Estimates for ideal, clean interfaces

Crystal, Theory, Remark, Work of separation [J/m²]
Sr(101̄1) [P6₃/mmc]/La₂O₂Se(011̄1) [P3̄m1], ML-predicted r2SCAN+rVV10, this method failed a lab check: work of separation, 0.96
P42/mnm MoO2(100) on P63/mmc Tc(0001), ML-predicted r2SCAN+rVV10, -, 3.28
Cr₃C₂(100) [Pnma]/BaSb₂O₆(101̄2) [P3̄1m], ML-predicted r2SCAN+rVV10, this method failed a lab check: work of separation, 2.82
Pm-3m AuZn(110) on R-3m CaCN2(01-12), ML-predicted r2SCAN+rVV10, this method failed a lab check: work of separation, 0.69
C2/m In2Ge2O7(010) on Fm-3m LiI(111), ML-predicted r2SCAN+rVV10, -, 1.29
TaO₂(100) [P4₂/mnm]/Al₄C₃(0001) [R3̄m], ML-predicted r2SCAN+rVV10, this method failed a lab check: work of separation, 1.07
Fm-3m Yb(111) on Pnma TiSi(110), ML-predicted r2SCAN+rVV10, -, 2.12
Pd₄Se(001) [P4̄2₁c]/CoGe(100) [C2/m], ML-predicted r2SCAN+rVV10, -, 3.62